These calculated values have been blurred a little, so none is exact

| Compound | Space group | Case | Functional | Remark | Result |
|---|---|---|---|---|---|
| Si-I | - | Zn occupying one Si site as a nearest neighbour of one Ga atom in place of a host Si atom | approximate HSE06 | - | binding energy (positive if they attract) (Ga_Si(-1) + Zn_Si(+1) → Ga_Si–Zn_Si(0)) 1.12 eV |
| tetragonal SnO | - | first-neighbour pair formed by the Y-on-Sn substitution and H at an interstitial site | approximate HSE06 | - | binding energy (positive if they attract) (between neutral defects) 1.45 eV |
| α-quartz SiO2 | - | one C atom in place of a host O atom and the N_O substitutional defect side by side | approximate HSE06 | C_O–N_O(-3) may not be converged | binding energy for C_O(-2) + N_O(-1) → C_O–N_O(-3) -1.21 eV |
| wurtzite GaN | - | 1NN complex of Fe substituting for Ga with the B_Ga substitutional defect | approximate HSE06 | - | neutral-state association energy 0.18 eV |
| monoclinic HfO2 | P21/c | complex of barium substituting for hafnium and carbon at an oxygen site | approximate HSE06 | the host may rearrange around Ba_Hf–C_O(+4); Ba_Hf–C_O(+4) may not be converged; the host may rearrange around C_O(+6); C_O(+6) may not be converged | energy gain upon Ba_Hf(-2) + C_O(+6) → Ba_Hf–C_O(+4) 4.05 eV |
| β-Ga2O3 | - | Ca on Ga's site next to a vacancy of O | approximate HSE06 | - | charge-neutral pair binding energy 1.96 eV |
| α-Al2O3 | - | complex of Ga substituting for Al and the F-on-O substitution at nearest-neighbour separation | approximate HSE06 | - | binding energy (positive if they attract) (between neutral defects) 1.61 eV |
| Hf0.5Zr0.5O2 in hafnia's polar orthorhombic form, with Hf and Zr in alternate (001) planes | - | Al_Zr-W_Hf pair | approximate HSE06 | - | energy gain upon Al_Zr(-1) + W_Hf(+2) → Al_Zr–W_Hf(+1) 0.32 eV |
| cubic BN | - | Be_B-Mg_B complex | approximate HSE06 | - | reaction energy gain for Be_B(-1) + Mg_B(0) → Be_B–Mg_B(-1) 0.87 eV |
| Si2N2O | Cmc21 | Si vacancy next to O at a site normally held by N | approximate HSE06 | O_N–v_Si can rearrange into a lower defect; v_Si can rearrange into a lower defect | binding energy, neutral complex from neutral partners 4.93 eV |
| cubic Y2O3 | Ia-3 | Al on Y's site next to a vacancy of Y | approximate HSE06 | the host may rearrange around Al_Y–v_Y(0) | neutral binding energy 1.14 eV |
| zinc-blende GaAs | - | N_As-Se_As pair | approximate HSE06 | the host may rearrange around N_As–Se_As(-1) | complex binding energy for total charge -1 0.2 eV |
| InGaZnO4 | P2/m | Li on Zn's site next to a vacancy of Zn, an ordered alloy | approximate HSE06 | the host may rearrange around Li_Zn–v_Zn(0); the host may rearrange around v_Zn(0) | binding energy (positive if they attract) (between neutral defects) 1.35 eV |
| zircon-type HfSiO4 | - | nearest-neighbour configuration of a single Hf vacancy and Si occupying one Hf site | approximate HSE06 | the host may rearrange around Si_Hf–v_Hf(+3); the host may rearrange around Si_Hf(+2); the host may rearrange around v_Hf(+2) | binding energy for E_F pinned at the valence band's top 1.38 eV |
| zinc-blende CdTe | - | Na on Cd's site next to P on Te's site | approximate HSE06 | - | binding energy with the Fermi level at the conduction band's bottom -0.76 eV |
| wurtzite ZnO | - | Ag occupying one Zn site immediately neighbouring a vacancy on the Zn sublattice | approximate HSE06 | - | binding energy of the pair in charge state -2 0.42 eV |
| monoclinic ZrO2 | P21/c | nearest-neighbor pair of substitutional Al on the Zr sublattice and Al in place of one Zr atom | approximate HSE06 | - | binding energy for Al_Zr(-1) + Al_Zr(-1) → Al_Zr–Al_Zr(-2) 0.1 eV |
| bulk 2H-WSe2 | - | substitutional N on the Se site next to P on the Se sublattice | approximate HSE06 | - | complex binding energy for total charge -1 -0.13 eV |
| rhombohedral LaAlO3 | R-3c | F substituting for O paired with a Sr atom occupying a La site | approximate HSE06 | - | complex binding energy for total charge 0 0.05 eV |
| hexagonal La2O3 | - | single H interstitial and the H interstitial on neighbouring sites | approximate HSE06 | - | binding energy for E_F pinned at mid-gap 0.35 eV |
| 4H-SiC | - | C on Si's site next to F on C's site | approximate HSE06 | - | equilibrium binding energy at the conduction band's bottom 2.42 eV |
| In0.5Ga0.5As, with In and Ga in alternate (001) planes (the real alloy is mostly random) | - | Te at an As site next to a missing In atom | approximate HSE06 | v_In can rearrange into a lower defect | reaction energy gain for Te_As(+1) + v_In(-2) → Te_As–v_In(-1) 0.74 eV |
| C | Fd-3m | magnesium replacing a carbon atom next to oxygen substituting for carbon | approximate HSE06 | - | complex binding energy, Mg_C(-1) + O_C(0) → Mg_C–O_C(-1) 5.81 eV |
| tetragonal SrTiO3 | - | complex of Mg at a Ti site and a H atom at an interstitial site | approximate HSE06 | sensitive to the host's soft mode; the perfect host can distort, which the reference lacks; the host may rearrange around Mg_Ti–H_i(+1); the host may rearrange around Mg_Ti(0) | energy gain upon Mg_Ti(0) + H_i(+1) → Mg_Ti–H_i(+1) -0.35 eV |
| bromellite (BeO) | - | B on Be's site next to interstitial H | approximate HSE06 | - | reaction energy gain for B_Be(-1) + H_i(-1) → B_Be–H_i(-2) 0.6 eV |
| c-In2O3 | - | Sn on In's site next to a vacancy of In | approximate HSE06 | the host may rearrange around Sn_In–v_In(+2); the host may rearrange around v_In(+1) | binding energy for Sn_In(+1) + v_In(+1) → Sn_In–v_In(+2) 0.48 eV |
| beta-Si3N4 | - | C_N-Ge_Si pair | approximate HSE06 | - | fixed-charge binding energy for C_N(-1) + Ge_Si(0) → C_N–Ge_Si(-1) 0.03 eV |
| α-quartz GeO2 | P3121 | Al atom occupying a Ge site paired with a vacancy on the O site | approximate HSE06 | - | neutral complex dissociation energy 1.31 eV |
| bixbyite Sc2O3 | - | Zr on Sc's site next to interstitial H | approximate HSE06 | - | binding energy (Fermi level at mid-gap) -0.57 eV |
| rutile SnO2 | - | complex of Nb on the Sn site and a Zn_Sn substitution | approximate HSE06 | - | energy gain upon Nb_Sn(+1) + Zn_Sn(-1) → Nb_Sn–Zn_Sn(0) 0.75 eV |
| germanium | - | B_Ge-N_Ge complex | approximate HSE06 | - | binding energy for B_Ge(-1) + N_Ge(-1) + e⁻ → B_Ge–N_Ge(-3) -0.91 eV |
| cubic InP | F-43m | vacant P site beside a Cd_In substitution | approximate HSE06 | - | energy released by the reaction Cd_In(-1) + v_P(+3) → Cd_In–v_P(+2) 1.27 eV |